These calculated values have been blurred a little, so none is exact

Calculations on the complex formed by Li replacing Ga and Fe replacing Ga in GaN with approximate hybrid DFT (HSE06) yield a (+1/0) donor level above the valence band of 0.52 eV.
With approximate hybrid DFT (HSE06), we obtain for Ta on Sn's site next to interstitial H in rutile SnO2 (P42/mnm) an association energy (neutral pair from neutral constituents, > 0 is attractive) of -0.63 eV.